Estimated by a model fitted to DFT

* CaF2 (Fm-3m), vacancy-mediated Be diffusion, fluorite-type, on Ca's site, paired with a vacancy of Ca, charge -2: ML-r2SCAN activation energy for migration 1.36 eV
* SiC (F-43m), Bi_Si–V_Si pair in the +1 charge state, 3C: estimated r2SCAN hopping barrier for long-range diffusion 6.48 eV